ML estimates.

| crystal | space group | theory | remark | result |
|---|---|---|---|---|
| tetragonal In12La3Y | P4/mmm, No. 123 | ML-DFT (r2SCAN) | - | ω_p 5.35 eV |
| hexagonal CdSe | P63mc, No. 186 | ML-r2SCAN+rVV10, averaged at 300 K | - | average hole effective mass 0.99 m0 |
| orthorhombic CsHf6N9Sr | P212121, No. 19 | ML-DFT (r2SCAN) | - | formation energy per atom -1.71 eV per atom |
| Ni2In3 on Cd2SeTe(001) | - | ML-r2SCAN with HSE06 band edges | this method failed a lab check | n-type Schottky barrier 0.02 eV |